| formula | symmetry | method | shear modulus [GPa] |
|---|---|---|---|
| InTe2 | P-3m1, trigonal | ML-r2SCAN+rVV10 | 12 |
| ZrTiIr2Sb2 | Pm, monoclinic | ML-DFT (r2SCAN) | 72 |
| LaY2TaO7 | Cmcm, orthorhombic | ML-DFT (r2SCAN) | 89 |
| Ba2In2O5 | Ima2 | ML-r2SCAN+U | 43 |
| Ti6C5Sb | P4/n, tetragonal | ML-DFT (r2SCAN) | 131 |
| SnPdBe | I4mm | ML-DFT (r2SCAN) | 35 |
| Mn2RhNpO6 | Fm-3m, cubic | ML-DFT (r2SCAN) | 61 |
| YPdAg | Pnma | ML-r2SCAN+rVV10 | 28 |